Surrogate-model predictions

monoclinic ZrO2 [P21/c], Li on Zr's site next to Zn on Zr's site by ML-predicted HSE06 -> binding energy (positive if they attract) (between neutral defects) 1.21 eV
cassiterite (SnO2), Mg substituting for Sn in the first coordination shell of Ga on the Sn sublattice by ML-estimated HSE06 -> binding energy (positive if they attract) (Ga_Sn(-1) + Mg_Sn(-2) → Ga_Sn–Mg_Sn(-3)) -0.73 eV
wurtzite GaN, mobile interstitial Ti, q = +1 by ML-HSE06 -> migration barrier 1.91 eV
alpha-quartz SiO2 [P3221], carbon in place of one oxygen atom next to a silicon vacancy by surrogate HSE06 (remark: shallow levels aren't counted) -> charge transition level (-1/-2) below the conduction band minimum 2.36 eV
LaAlO3, interstitially diffusing Cr carrying total charge 0, rhombohedral by ML-r2SCAN -> migration barrier 1.63 eV
C [Fd-3m], Ga_C substitution paired with an O_C substitution by ML-predicted HSE06 -> binding energy of the pair in charge state -1 3.24 eV
beta-Ga2O3 [C2/m], interstitial cobalt beside substitutional hafnium on the gallium sublattice by ML-HSE06 -> pair binding energy for a Fermi level at the conduction band's bottom -0.49 eV
HfO2 [Pca21], nearest-neighbour configuration of the Hf-on-O substitution and Al on the Hf sublattice by surrogate HSE06 (remark: shallow levels aren't counted) -> transition level above valence band (0/-1) 4.16 eV
GeO2 [P3121], migration of interstitial Cd, α-quartz, charge +2 by ML-estimated HSE06 -> hopping barrier for long-range diffusion 0.26 eV
theta-Al2O3, C_i-F_i complex by ML-HSE06 (remark: shallow levels aren't counted) -> (+1/0) level measured from the valence band maximum 2.77 eV
bixbyite In2O3 [Ia-3], complex of substitutional calcium on the indium sublattice and titanium on the indium site by ML-estimated HSE06 -> reaction energy gain for Ca_In(+1) + Ti_In(+1) → Ca_In–Ti_In(+2) 0.08 eV
GaP, interstitial Au atoms with charge +1, zinc-blende by ML-predicted HSE06 -> energy barrier for diffusion (excluding formation) 0.5 eV
fluorite-type CoSi2, Sr_Co–V_Co pair by ML-predicted r2SCAN -> migration energy 2.85 eV
bulk 2H-WS2, Lu on W's site next to interstitial Mn by ML-estimated HSE06 -> binding energy (positive if they attract) (Fermi level at mid-gap) 1.05 eV
germanium, nitrogen substituting for germanium beside fluorine in place of one germanium atom by ML-estimated HSE06 -> binding energy (positive if they attract) (F_Ge(+1) + N_Ge(0) → F_Ge–N_Ge(+1)) 2.64 eV
α-CaF2, nearest-neighbor pair of a C_i interstitial and Sn substituting for Ca by ML-predicted HSE06 -> complex binding energy, Sn_Ca(+2) + C_i(0) → Sn_Ca–C_i(+2) 1.41 eV
crystalline InGaZnO4, with Ga and Zn ordered in rows, Ti on In's site next to interstitial F by ML-HSE06 -> binding energy (positive if they attract) (Ti_In(+1) + F_i(+1) → Ti_In–F_i(+2)) -0.06 eV
In0.5Ga0.5As, with In and Ga in alternate (001) planes (the real alloy is mostly random), single Sc atom replacing In next to the In vacancy by estimated HSE06 -> binding energy associated with Sc_In(0) + v_In(-1) → Sc_In–v_In(-1) 0.07 eV
β-Si3N4, Si on N's site next to Sr on Si's site by ML-estimated HSE06 (remark: shallow levels aren't counted) -> position of the -1/-3 level above the VBM 4.6 eV
silicon, vacancy of Si next to interstitial Cr by ML-HSE06 -> association energy for v_Si(-2) + Cr_i(+1) → v_Si–Cr_i(-1) 2.68 eV
HfZrO4 [Pc], Sr in place of one Hf atom paired with interstitial Fe, an ordered alloy by ML-predicted HSE06 (remark: shallow levels aren't counted) -> position of the 0/-1 level above the VBM 2.92 eV
zinc-blende GaSb, nearest-neighbor pair of a H interstitial and an As_Sb substitution by ML-estimated HSE06 (remark: shallow levels aren't counted) -> E(+1/-1) − E_VBM 0.51 eV
ZnSe [F-43m], Pt migration by the interstitial mechanism, zinc-blende, charge +1 by ML-predicted r2SCAN -> hopping barrier for long-range diffusion 0.38 eV
ZnS [F-43m], germanium migration by the interstitial mechanism, zinc-blende, charge +4 by ML-estimated HSE06 -> long-range migration barrier 1.76 eV
Ir [Fm-3m], Be_Ir–V_Ir complex, fcc by estimated r2SCAN -> migration energy 1.78 eV
4H-SiC, first-neighbour pair formed by Li substituting for C and the Ge-on-Si substitution by ML-predicted HSE06 -> binding energy (positive if they attract) (between neutral defects) 0.44 eV
bulk 2H-MoS2, Si replacing a Mo atom paired with an extra, interstitial K atom by ML-HSE06 -> complex binding energy, Si_Mo(-1) + K_i(+1) → Si_Mo–K_i(0) 0.66 eV
A-La2O3, nearest-neighbor pair of substitutional Nb on the La sublattice and Be in place of one La atom by ML-estimated HSE06 -> binding energy with the Fermi level at mid-gap 0.78 eV
2H-WSe2, Mg occupying one W site in the first coordination shell of Ta at a site normally held by W by surrogate HSE06 -> complex binding energy, Mg_W(-3) + Ta_W(-1) → Mg_W–Ta_W(-4) -1.31 eV
Cu (copper) [Fm-3m], vacancy-mediated vanadium diffusion on the copper sublattice, fcc by ML-DFT-r2SCAN -> migration barrier 0.79 eV
w-AlN, substitutional Li on the Al sublattice paired with Na at an Al site by ML-predicted HSE06 -> fixed-charge binding energy (q = -4) -1.94 eV
zinc-blende GaAs [F-43m], extra, interstitial H atom beside Ti in place of one Ga atom by ML-estimated HSE06 -> stabilization energy of the pair in Ti_Ga(+1) + H_i(+1) → Ti_Ga–H_i(+2) -0.18 eV